Machine-learning estimates, not calculations

Calculations on N-terminated antiperovskite-type Ti3AlN(001) with a Na(110) overlayer with estimated r2SCAN+rVV10 (remark: this method has passed no lab check, and failed one on pairs that react) yield an interface separation energy of 0.84 J/m2. Calculations on the orthorhombic Cu2GeTe3(010)/rhombohedral GeTe(11-20) interface with estimated r2SCAN+rVV10 (remark: this method failed a lab check: work of separation) yield a work of separation per unit area of 0.7 J/m2. With estimated r2SCAN+rVV10, we obtain for the orthorhombic SrGa2Te4(110)/antifluorite Mg2Si(111) interface a work of separation per unit area of 0.59 J/m2. Calculations on the orthorhombic Y3Ge4(001)/double perovskite Ca3WO6(010) interface with estimated r2SCAN+rVV10 (remark: this method failed a lab check: work of separation) yield a work of separation per unit area of 1.74 J/m2. With estimated r2SCAN+rVV10, we obtain for Pm-3n Mo3Ge(111) on Fd-3m Bi2Ir2O7(111) a work of separation per unit area of 3.58 J/m2. With estimated r2SCAN+rVV10, we obtain for the cubic MgAu(111)/cubic ZnS(110) interface (remark: this method failed a lab check: work of separation) a work of separation per unit area of 0.87 J/m2. With estimated r2SCAN+rVV10, we obtain for the cubic Cu3TaS4(110)/tetragonal CuAlS2(110) interface a work of separation per unit area of 0.8 J/m2. Calculations on the D022 NbGa3(001)/monoclinic ZrSe3(001) interface with estimated r2SCAN+rVV10 (remark: this method failed a lab check: work of separation) yield a work of separation per unit area of 1.27 J/m2.